Surrogate-model predictions

At the ML-predicted r2SCAN+rVV10 level, WSe2(0001) [P63/mmc] covered by Re(10-11) [P63/mmc] (remark: this method failed a lab check: work of separation) shows a work of separation W_sep of 1.2 J/m^2.
According to ML-predicted r2SCAN+rVV10, Ba2ZnO3(001) [C2/c] covered by HfN(100) [Fm-3m] (remark: this method failed a lab check: work of separation) has a work of separation W_sep of 1.6 J/m^2.
According to ML-predicted r2SCAN+rVV10, Ni3Ge(111) [Pm-3m] covered by YbHg(100) [Pm-3m] has a work of separation W_sep of 3 J/m^2.
At the ML-predicted r2SCAN+rVV10 level, LiTaO3(11−20) (lithium niobate structure) with a Ce(111) overlayer (remark: this method failed a lab check: a work of adhesion's change between two substrates) shows a work of separation W_sep of 2 J/m^2.